ML estimates for real and hypothetical materials (not first-principles results):

Task: estimate the ML-DFT (r2SCAN) result for NaZr8Ti4Be2N6 (C2).
Answer: elastic modulus (E) 209 GPa

Q: What does ML-r2SCAN+rVV10 with HSE06 band edges give for CaMg2Bi2 (01-11) with a MgSe (100) overlayer, fit 3?
A: The band offset CBM(MgSe) − CBM(CaMg2Bi2) is -0.35 eV.

Task: estimate the ML-DFT (r2SCAN) result for CaBiO2At (Pbcm).
Answer: electron effective mass including polaronic renormalisation 0.92 m_0

Task: estimate the ML-r2SCAN with HSE06 band edges result for Sb_Sn in Zr3SnO8 (P-1) (under the most favorable growth conditions for the defect) (remark: further charges may be stable).
Answer: energy of formation for net charge +1 with the electron chemical potential at the VBM -3.24 eV

Task: estimate the ML-DFT (r2SCAN) result for CaRuAl3 (I4mm).
Answer: reflectance at 650 nm 66.0 %

Q: What does ML-DFT (r2SCAN) give for Mn3MoZn2 (P4/mmm)?
A: The volume per atom is 14.1 Å³ per atom.

Q: What does ML-DFT (r2SCAN) give for Al7Se10 (R32)?
A: The longitudinal speed of sound is 3.83 km/s.

Q: What does ML-r2SCAN+rVV10 give for Rb2Ag2ZrTe4 (C222)?
A: The valence-band separation E_v1 − E_v2 is 0.480 eV.

Task: estimate the ML-DFT (r2SCAN) result for Ca2PdZn3Pb4 (P-4m2).
Answer: real dielectric function ε_1(633 nm) -1.7

Q: What does ML-DFT (r2SCAN) give for YPt2Sn (P63/mmc)?
A: The minimum Drude plasma frequency over polarization directions is 3.44 eV.

Q: What does ML-DFT (r2SCAN) give for CuNb2Te4 (C2/m)?
A: The spin polarisation at the Fermi level is 7 %.

Q: What does ML-hybrid DFT (HSE06) give for NaDyW2O8 (I-4) (remark: 4f moments left out)?
A: The magnetization M is 0.000 μB/atom.